Note: every value here is a machine-learned estimate of the named method's result; none was calculated or measured. Some random noise has been added.

In estimated HSE06, the pair binding energy (energy of the isolated neutral defects minus that of the neutral pair) associated with the first-neighbour pair formed by a substitutional Ti atom and one Mg atom in place of a host Si atom in Si is 1.37 eV.
The estimated r2SCAN data give the interfacial segregation energy (energy at the preferred interface site, taking the semiconductor interior as zero) for Au on Ge(110) with substitutional C on the Ge site at the interface (remark: an idealized interface) as -0.3 eV.
The value we adopt for the estimated r2SCAN+rVV10 relaxed separation energy per unit area of an interface holding 9.6 H atoms per square nanometre between Ga(010) and rutile-type TiO2(110) (remark: this method failed a lab check: a work of adhesion's change between two substrates) is 0.6 J/m².
We report the estimated r2SCAN interface segregation energy (referenced to the dopant inside the semiconductor, negative if the best interface site attracts it) for S at an interstitial site at an interface site in the Er/Si(110) stack (remark: an idealized interface) as -3.5 eV.
This section concerns a pair of adjacent defects in germanium comprising W at a site normally held by Ge and one Cu atom in place of a host Ge atom, whose pair binding energy (neutral charge states, negative if unbound) in estimated HSE06 is about 0.8 eV.
For reference, the estimated HSE06 neutral complex binding energy for interstitial Co next to the Sc_Ge substitutional defect in SiGe, ordered as zinc blende (the real alloy is random) is 1.9 eV.
With estimated r2SCAN, the dopant segregation energy (best interface site relative to the semiconductor interior, negative if the interface is preferred) for one In atom in place of a host Si atom located at the SiGe(001)/Er5Si3 (Mn5Si3 type) boundary (remark: an idealized interface) is -1.19 eV.
Estimated segregation energy (final minus initial energy as the dopant leaves the semiconductor interior for the best interface site) for the C_Ge substitutional defect where CoSi (FeSi type) meets Ge(001) (remark: an idealized interface) (estimated r2SCAN): about -1.0 eV.
Result for substitutional Se on the Si site at the ScNi2Ga (relaxed from COD 1523490)/Si(110) interface (remark: an idealized interface), estimated r2SCAN level, interfacial dopant segregation energy: -1.6 eV.
Within estimated HSE06, the interstitial trapping energy (energy before capture minus energy after, neutral charge states throughout) for an interstitial S atom bound to the BeV complex in Si comes to 5.9 eV.
If estimated HSE06 is used for SiGe containing one Bi atom in place of a host Ge atom and Br substituting for Ge as nearest neighbours, the resulting pairing energy (isolated neutral defects minus neutral pair, positive if bound) is about 0.93 eV.
The estimated r2SCAN prediction for the segregation energy per atom (most stable interface position minus a position inside the semiconductor) of one Pd atom in an interstitial position at the buried interface of amorphous Y0.9Hf0.1O1.55-covered SiGe3(001) (remark: an idealized interface; a learned potential made the glass) is -0.9 eV.
System: CuAu(101) deposited over Ti impurities at 8.8e14 cm⁻² on TiSi2(010) (C49 structure) (remark: not checked against measurements); functional: estimated r2SCAN; separation energy per unit area (after relaxation, impurity kept on the side that minimizes the energy): 3.2 J/m2.
Next is the YGe/Si(111) interface with one B atom in an interstitial position (remark: an idealized interface), where estimated r2SCAN puts the dopant segregation energy (positive if the dopant prefers the semiconductor interior to every interface site) at -3.08 eV.
Our estimated HSE06 estimate of the binding energy (drop in energy from two distant neutral defects to one neutral pair) for substitutional Se on the Te site with a single N interstitial as its nearest neighbour in CdTe (F-43m) is 0.50 eV.
Next is an interface between Nb and Si(110) containing As on a host lattice site (remark: an idealized interface), where estimated r2SCAN puts the interface segregation energy (referenced to the dopant inside the semiconductor, negative if the best interface site attracts it) at -0.66 eV.
